| Crystal | Symmetry | System | Theory | Remark | Ionization potential [eV] |
|---|---|---|---|---|---|
| PdAs2O6 | P-31m | (0001) surface | ML-r2SCAN meta-GGA | - | 5.9 |
| NASICON-type AgTi2(PO4)3 | - | (11-20) surface | ML-r2SCAN meta-GGA | - | 7.9 |
| CsSiSe3 | P-31m | (0001) surface | ML-r2SCAN meta-GGA | - | 4.2 |
| Ti2IrCuGe2 | I-42d | (110) surface | ML-r2SCAN meta-GGA | - | 4.4 |
| Mg2GeSn2Se8 | P-1 | (10-1) surface | ML-r2SCAN+rVV10 | - | 5.9 |
| Ge2O3(TeO3) | Cm | (010) surface | ML-r2SCAN meta-GGA | - | 7.2 |
| Na2SnTe3 | Cmce | (110) surface | ML-r2SCAN+rVV10 | - | 5.1 |
| RaP8 | P-1 | (001) surface | ML-r2SCAN meta-GGA | - | 4.2 |
| CsNO3 | Pmmn | (012) surface | ML-r2SCAN meta-GGA | - | 5.7 |
| Cd2NiO2(OH)2 | R-3m | (11-23) surface | ML-r2SCAN meta-GGA | - | 4.6 |
| Y10As6S3O3 | R3 | (11-20) surface | ML-r2SCAN+rVV10 | - | 4.2 |
| MgZn2O3 | Immm | (001) surface | ML-r2SCAN meta-GGA | - | 5.2 |
| Ca6Bi3P | C2/m | (11-2) surface | ML-r2SCAN+rVV10 | - | 3.6 |
| Gd9YLuAu3O21 | P-1 | (110) surface | ML-r2SCAN+rVV10 | - | 5.2 |
| Tm(OH)2Cl | P21/m | (001) surface | ML-r2SCAN+rVV10 | 4f levels left out | 7.7 |
| ZnNi4O5 | C2/m | (31-2) surface | ML-r2SCAN+U | - | 5.1 |